Values estimated by a neural network for known or invented materials (not first-principles results).

Within ML-DFT-r2SCAN, Au₉CoMg₄ (space group P-3m1, #164) is found to have a compression modulus of 113 GPa.
Within an ML model of a dielectric-dependent hybrid + SOC, the β-Ga₁.₇₅In₀.₂₅O₃/β-Al₁.₂₅In₀.₂₅Ga₀.₅O₃ heterojunction on β-AlIn₀.₅Ga₀.₅O₃(010) (remark: this method failed a lab check) is found to have a conduction band offset of β-Al₁.₂₅In₀.₂₅Ga₀.₅O₃ with respect to β-In₀.₂₅Ga₁.₇₅O₃ of 0.94 eV.
Within ML-DFT-r2SCAN, a-SiO₂/(Th,Mg)O_x/a-HfO₂ (Th:Mg = 75:25 in the interlayer) (remark: a learned potential made the glass; this method failed a lab check; the HfO2 is largely crystalline) is found to have a threshold-voltage change (ΔV_TH) of -0.387 V.
Ga hopping between interstitial positions in ordered GaSb₀.₁₂₅As₀.₈₇₅ (space group F-43m, #216) (ion charge: 3, path: the easiest) was studied in ML-r2SCAN on a learned potential's paths, where its E_mig equals 0.76 eV.
Within ML-r2SCAN with hybrid band edges, an a-Er₂Si₂O₇/single-layer tungsten diselenide stack (remark: a learned potential made the glass; this method failed a lab check; 4f levels left out) is found to have an electron barrier height of 2.08 eV.
Ag4MnSb2Te6 (space group P21/c) was studied in ML-DFT-HSE06, where its high-frequency relative permittivity equals 16.0.
amorphous In₅Ge₄Si₇₄Te₁₇ (at.%) was studied in ML-r2SCAN+rVV10 (remark: a learned potential made the glass), where its density (d) equals 3.81 g/cc.
Within an ML model of a learned potential, amorphous Sr54Si38Al8 oxide is found to have a mass per unit volume of 3.70 g/cc.